Estimated by a model fitted to DFT

{"compound": "Rh (111) covered by ScPt (110)", "method": "estimated r²SCAN+rVV10", "work of separation (WoS) [J m⁻²]": 4.27}
{"compound": "PmPo (100) covered by TaN (112̄0) [P6̄2m]", "method": "estimated r²SCAN+rVV10", "work of separation (WoS) [J m⁻²]": 1.82}
{"compound": "WB (001) covered by Co₂Al₉ (001)", "method": "estimated r²SCAN+rVV10", "work of separation (WoS) [J m⁻²]": 4.07}
{"compound": "Rb₂TeCl₆ (100) covered by TaON (100)", "method": "estimated r²SCAN+rVV10", "work of separation (WoS) [J m⁻²]": 0.42}
{"compound": "TaGe₂ (101̄1) covered by Sr (101̄0)", "method": "estimated r²SCAN+rVV10", "work of separation (WoS) [J m⁻²]": 2.18}
{"compound": "Sc (0001) in contact with Sc-terminated aluminium diboride-structured ScB₂ (0001)", "method": "estimated r²SCAN+rVV10", "remark": "this method has passed no lab check, and failed one on pairs that react", "interfacial cleavage energy [J m⁻²]": 2.77}
{"compound": "Pb(111) on SrO-ended SrTiO3(001) (cubic perovskite structure)", "method": "estimated r²SCAN+rVV10", "remark": "this method failed a lab check: a work of adhesion's change between two substrates", "interfacial cleavage energy [J m⁻²]": 0.47}
{"compound": "Co₂MnGa (110) covered by PrPt₂ (110)", "method": "estimated r²SCAN+rVV10", "work of separation (WoS) [J m⁻²]": 3.38}
{"compound": "Fm-3m ScS(100) on Pm-3m LaSn3(110)", "method": "estimated r²SCAN+rVV10", "work of separation (WoS) [J m⁻²]": 0.8}
{"compound": "Y (0001) in contact with Hf-terminated orthorhombic perovskite-structured SrHfO₃ (101)", "method": "estimated r²SCAN+rVV10", "remark": "this method failed a lab check: a work of adhesion's change between two substrates", "interfacial cleavage energy [J m⁻²]": 1.79}
{"compound": "Fm-3m Al(100) on Cmcm BaPdS2(110)", "method": "estimated r²SCAN+rVV10", "remark": "this method failed a lab check: work of separation", "work of separation (WoS) [J m⁻²]": 0.65}
{"compound": "NdPt₂ (111) covered by Cu₂SnTe₃ (121)", "method": "estimated r²SCAN+rVV10", "work of separation (WoS) [J m⁻²]": 2.35}
{"compound": "Ti₈Se₃ (001) covered by Ca (111)", "method": "estimated r²SCAN+rVV10", "work of separation (WoS) [J m⁻²]": 1.73}
{"compound": "NaInSe₂ (101̄4) covered by Pd (110)", "method": "estimated r²SCAN+rVV10", "remark": "this method failed a lab check: work of separation", "work of separation (WoS) [J m⁻²]": 1.74}
{"compound": "Mg (0001) covered by FeNi₃ (111)", "method": "estimated r²SCAN+rVV10", "work of separation (WoS) [J m⁻²]": 2.8}
{"compound": "ScTaO₄ (010) covered by Sr₃SnO (110)", "method": "estimated r²SCAN+rVV10", "remark": "this method failed a lab check: work of separation", "work of separation (WoS) [J m⁻²]": 0.94}
{"compound": "PtIn₂ (111) covered by TmTl (111)", "method": "estimated r²SCAN+rVV10", "work of separation (WoS) [J m⁻²]": 1.98}
{"compound": "Pm-3m LiTl(100) on Pm-3n Mo3Si(111)", "method": "estimated r²SCAN+rVV10", "work of separation (WoS) [J m⁻²]": 2.34}
{"compound": "ZnSiAs₂ (100) covered by ZrSi₂ (010)", "method": "estimated r²SCAN+rVV10", "remark": "this method failed a lab check: work of separation", "work of separation (WoS) [J m⁻²]": 1.86}
{"compound": "SmSI (0001) covered by Th₂N₂Te (103)", "method": "estimated r²SCAN+rVV10", "work of separation (WoS) [J m⁻²]": 0.43}
{"compound": "AlSb (110) covered by As₂Se₃ (010)", "method": "estimated r²SCAN+rVV10", "work of separation (WoS) [J m⁻²]": 0.47}
{"compound": "YGe₃ (010) covered by TmIn₃ (100)", "method": "estimated r²SCAN+rVV10", "work of separation (WoS) [J m⁻²]": 2.15}
{"compound": "Y₂O₃ (110) covered by ZnTiO₃ (101̄4)", "method": "estimated r²SCAN+rVV10", "work of separation (WoS) [J m⁻²]": 1.68}
{"compound": "V₃B₂ (201) covered by Zr₃Te (110)", "method": "estimated r²SCAN+rVV10", "work of separation (WoS) [J m⁻²]": 4.36}
{"compound": "PtF₄ (100) covered by Ti₃B₄ (001)", "method": "estimated r²SCAN+rVV10", "remark": "this method failed a lab check: work of separation", "work of separation (WoS) [J m⁻²]": 4.65}
{"compound": "cubic CdS (110) covered by Ni₃S₂ (213̄1)", "method": "estimated r²SCAN+rVV10", "remark": "this method failed a lab check: work of separation", "work of separation (WoS) [J m⁻²]": 0.44}
{"compound": "Fm-3m NdS(100) on Pbca PdSe2(001)", "method": "estimated r²SCAN+rVV10", "remark": "this method failed a lab check: work of separation", "work of separation (WoS) [J m⁻²]": 1.21}
{"compound": "R32 Ni3Se2(11-20) on Pnnm CrB4(001)", "method": "estimated r²SCAN+rVV10", "work of separation (WoS) [J m⁻²]": 3.55}
{"compound": "AlInAs₂ (112) [zincblende (110)] covered by WC (112̄0)", "method": "estimated r²SCAN+rVV10", "remark": "this method failed a lab check: work of separation", "work of separation (WoS) [J m⁻²]": 2.06}
{"compound": "Ba₄Sb₂O (101) covered by Sr₃P₂O₈ (0001)", "method": "estimated r²SCAN+rVV10", "work of separation (WoS) [J m⁻²]": 0.86}
{"compound": "Bi₂TeO₆ (110) covered by Cu₃Sn (001)", "method": "estimated r²SCAN+rVV10", "remark": "this method failed a lab check: work of separation", "work of separation (WoS) [J m⁻²]": 1.46}
{"compound": "P-3m1 ZrS2(0001) on P63/mmc WS2(0001)", "method": "estimated r²SCAN+rVV10", "work of separation (WoS) [J m⁻²]": 0.28}